Estimates from a network trained on simulations for known or invented materials (not first-principles results)

## CaPb<sub>4</sub>S<sub>5</sub>(132) surface (No. 87)
ML-r2SCAN+rVV10 results
surface energy σ: 0.44 J m-2

## CuSnTe<sub>2</sub>(01-11) surface (No. 164)
ML-r2SCAN results
surface energy σ: 0.21 J m-2